Surrogate-model predictions

ML-estimated r²SCAN+rVV10 gives LaZn5 (11-21) [P6/mmm]/Ca2Si (001) [Pnma] (remark: this method failed a lab check: work of separation) a separation work of 1.7 J m-2. ML-estimated r²SCAN+rVV10 gives I4/mcm V5Si3(101) on Pmmn TaNi3(100) a separation work of 4.9 J m-2. ML-estimated r²SCAN+rVV10 gives AgAlSe2 (101) [I-42d]/SrS (100) [Fm-3m] a separation work of 0.6 J m-2. ML-estimated r²SCAN+rVV10 predicts that Gd2BiO2 (101) [I4/mmm]/YGa2 (10-11) [P6/mmm] has a separation work of 1.4 J m-2. ML-estimated r²SCAN+rVV10 gives Pnma SrIn2O4(001) on Fm-3m RbCl(100) a separation work of 0.6 J m-2. ML-estimated r²SCAN+rVV10 gives MgAl2Se4 (0001) [R-3m]/Rb2PtCl6 (111) [Fm-3m] a separation work of 0.2 J m-2. ML-estimated r²SCAN+rVV10 predicts that YPt2 (100) [Fd-3m]/SrRuO3 (010) [Pnma] has a separation work of 4.6 J m-2. ML-estimated r²SCAN+rVV10 gives NbSe2 (0001) [P63/mmc]/Ti3O (0001) [P-31c] a separation work of 3.1 J m-2. ML-estimated r²SCAN+rVV10 gives I4/mcm Hf2Si(001) on P63/mmc Nb2GaC(10-10) a separation work of 3.2 J m-2. ML-estimated r²SCAN+rVV10 predicts that In (101) [I4/mmm]/SrZrO3 (010) [Pnma] (remark: this method failed a lab check: work of separation) has a separation work of 0.7 J m-2. ML-estimated r²SCAN+rVV10 gives AgGaSe2 (110) [I-42d]/Bi2SiO5 (110) [Cmc21] a separation work of 0.9 J m-2. ML-estimated r²SCAN+rVV10 gives NbO (110) [Pm-3m]/Fe3Al (100) [Fm-3m] a separation work of 3.1 J m-2. ML-estimated r²SCAN+rVV10 gives Sn2S3 (001) [Pnma]/Ag3PS4 (100) [Pmn21] a separation work of 0.3 J m-2. ML-estimated r²SCAN+rVV10 predicts that MgO (100) [Fm-3m]/Cu2CdSiTe4 (001) [I-42m] has a separation work of 0.5 J m-2. ML-estimated r²SCAN+rVV10 gives Pm-3m Ba3SnO(100) on Fd-3m LuIr2(110) a separation work of 2.5 J m-2. ML-estimated r²SCAN+rVV10 gives TaSe3 (10-2) [P21/m]/TaB (111) [Cmcm] a separation work of 1.6 J m-2. ML-estimated r²SCAN+rVV10 predicts that TmTl (111) [Pm-3m]/K3Bi (0001) [P63/mmc] (remark: this method failed a lab check: work of separation) has a separation work of 0.8 J m-2. ML-estimated r²SCAN+rVV10 predicts that MgSe (100) [Fm-3m]/GaN (10-10) [P63mc] has a separation work of 1 J m-2. ML-estimated r²SCAN+rVV10 predicts that CuS2 (100) [Pa-3]/TaNi2 (001) [I4/mmm] has a separation work of 3.4 J m-2. ML-estimated r²SCAN+rVV10 predicts that TiAl3 (112) [I4/mmm]/MgTi2O5 (110) [Cmcm] (remark: this method failed a lab check: work of separation) has a separation work of 1.4 J m-2. ML-estimated r²SCAN+rVV10 predicts that InTe (100) [Fm-3m]/WC (10-10) [P-6m2] has a separation work of 1.1 J m-2. ML-estimated r²SCAN+rVV10 gives Au (110) [Fm-3m]/LuMg (110) [Pm-3m] a separation work of 3.6 J m-2. ML-estimated r²SCAN+rVV10 predicts that ZrSe2 (0001) [P-3m1]/ZnS (0001)A [P63mc] has a separation work of 0.1 J m-2. ML-estimated r²SCAN+rVV10 gives V (110) [Im-3m]/MgB2 (10-11) [P6/mmm] a separation work of 4.4 J m-2.